Estimated by a model fitted to DFT

We ran estimated r²SCAN+rVV10 on the cubic Pt(100)/tetragonal ZrAl₃(001) interface and found that its work of separation is 6.56 J m⁻².
When the tetragonal Ba₃In₂O₆(001)/cubic Li₃NbO₄(100) interface is calculated with estimated r²SCAN+rVV10, the work of separation is 0.99 J m⁻².
When the cubic ThSe(100)/hexagonal YSi₂(101̄0) interface is calculated with estimated r²SCAN+rVV10, the work of separation is 1.42 J m⁻².
We ran estimated r²SCAN+rVV10 on P6/mmm ScB2(10-11) on P-4m2 AlInP2(112) [zincblende (110)] (remark: this method failed a lab check: work of separation) and found that its work of separation is 1.77 J m⁻².
We ran estimated r²SCAN+rVV10 on the hexagonal Pm(0001)/hexagonal MoS₂(0001) interface (remark: this method failed a lab check: work of separation) and found that its work of separation is 1.66 J m⁻².
We ran estimated r²SCAN+rVV10 on the monoclinic ZrS₃(001)/cubic Cs₂TeCl₆(110) interface and found that its work of separation is 0.16 J m⁻².
We ran estimated r²SCAN+rVV10 on I4/mmm KrF2(112) on P4/nmm AgLaOS(102) and found that its work of separation is 1.11 J m⁻².
We ran estimated r²SCAN+rVV10 on Fm-3m TiN(100) on Fd-3m La2Sn2O7(100) (remark: this method failed a lab check: work of separation) and found that its work of separation is 1.63 J m⁻².
When the orthorhombic GdGaO₃(001)/rhombohedral KLaO₂(101̄4) interface is calculated with estimated r²SCAN+rVV10, the work of separation is 1.11 J m⁻².
When the hexagonal ScTe(101̄0)/tetragonal CuAu(110) interface is calculated with estimated r²SCAN+rVV10, the work of separation is 1.08 J m⁻².
When the cubic ThGe(100)/orthorhombic BaBr₂(100) interface is calculated with estimated r²SCAN+rVV10 (remark: this method failed a lab check: work of separation), the work of separation is 0.55 J m⁻².
We ran estimated r²SCAN+rVV10 on the hexagonal MgB₂(101̄1)/cubic ZrN(100) interface and found that its work of separation is 1.73 J m⁻².
We ran estimated r²SCAN+rVV10 on the hexagonal Mo₂GaC(0001)/cubic NiAl(111) interface and found that its work of separation is 4.6 J m⁻².
When the cubic C(110)/trigonal SiO₂(101̄1) interface is calculated with estimated r²SCAN+rVV10, the work of separation is 2.36 J m⁻².
When the orthorhombic TiGe₂(010)/tetragonal MoSi₂(110) interface is calculated with estimated r²SCAN+rVV10, the work of separation is 2.52 J m⁻².
We ran estimated r²SCAN+rVV10 on Pm-3m Fe4N(100) on I-42d CuPN2(110) (remark: this method failed a lab check: work of separation) and found that its work of separation is 3.28 J m⁻².
When the hexagonal Co(101̄1)/cubic LaSb(100) interface is calculated with estimated r²SCAN+rVV10, the work of separation is 2.18 J m⁻².
When Re(0001)/B-terminated Mo₂B(001) is calculated with estimated r²SCAN+rVV10 (remark: this method has passed no lab check, and failed one on pairs that react), the work of separation is 5.42 J m⁻².
When the hexagonal Ti₂GaC(0001)/cubic CoSi₂(110) interface is calculated with estimated r²SCAN+rVV10, the work of separation is 4.86 J m⁻².
When the cubic Rh₂P(110)/cubic Tl₂PtCl₆(110) interface is calculated with estimated r²SCAN+rVV10 (remark: this method failed a lab check: work of separation), the work of separation is 0.78 J m⁻².
When Pd(111)/B-terminated MgB₂(101̄4) is calculated with estimated r²SCAN+rVV10 (remark: this method has passed no lab check, and failed one on pairs that react), the work of separation is 3.65 J m⁻².
We ran estimated r²SCAN+rVV10 on the rhombohedral Cs₂O(0001)/rhombohedral Ba₃Nb₂O₈(0001) interface and found that its work of separation is 0.35 J m⁻².
When the cubic Ti₃AlN(100)/orthorhombic PbO(100) interface is calculated with estimated r²SCAN+rVV10 (remark: this method failed a lab check: work of separation), the work of separation is 0.72 J m⁻².
When the cubic TmAu(110)/rhombohedral CdCl₂(0001) interface is calculated with estimated r²SCAN+rVV10 (remark: this method failed a lab check: work of separation), the work of separation is 0.82 J m⁻².
We ran estimated r²SCAN+rVV10 on TiAl(101)/Nb₂C(011̄2) (remark: this method has passed no lab check, and failed one on pairs that react) and found that its work of separation is 3.31 J m⁻².
We ran estimated r²SCAN+rVV10 on Y(0001) on TiO2(101) (anatase structure) (remark: this method failed a lab check: a work of adhesion's change between two substrates) and found that its work of separation is 2.85 J m⁻².
We ran estimated r²SCAN+rVV10 on the cubic TmTl(110)/rhombohedral B₆P(011̄2) interface (remark: this method failed a lab check: work of separation) and found that its work of separation is 2.7 J m⁻².
When Pm-3m HfIr3(110) on I4/m Hf5Te4(110) is calculated with estimated r²SCAN+rVV10, the work of separation is 3.23 J m⁻².
We ran estimated r²SCAN+rVV10 on the tetragonal NbGa₃(112)/orthorhombic ZrO₂(100) interface (remark: this method failed a lab check: work of separation) and found that its work of separation is 1.48 J m⁻².
We ran estimated r²SCAN+rVV10 on the cubic Cu₃TaSe₄(100)/cubic Cu₃NbS₄(100) interface and found that its work of separation is 1.24 J m⁻².
When P6/mmm TaB2(10-11) on C2/m CoGe(001) is calculated with estimated r²SCAN+rVV10, the work of separation is 3.55 J m⁻².
When the trigonal ZrSe₂(0001)/trigonal AgScSe₂(0001) interface is calculated with estimated r²SCAN+rVV10, the work of separation is 0.65 J m⁻².